cubic Li (110)/cubic LiI (100)
functional: ML-r2SCAN+rVV10
remark: this method failed a lab check
work of separation: 0.3 J/m²

tetragonal Ga$_{2}$Te$_{5}$ (101)/trigonal Se (10$\bar{1}$0)
functional: ML-r2SCAN+rVV10
remark: this method failed a lab check
work of separation: 0.3 J/m²

rhombohedral CaSnF$_{6}$ (01$\bar{1}$2)/rhombohedral NaScO$_{2}$ (0001)
functional: ML-r2SCAN+rVV10
remark: this method failed a lab check
work of separation: 0.5 J/m²

rhombohedral RbYS$_{2}$ (10$\bar{1}$4)/cubic ZnAl$_{2}$O$_{4}$ (110), coincidence cell 3
functional: ML-r2SCAN+rVV10
remark: this method failed a lab check
work of separation: 1.0 J/m²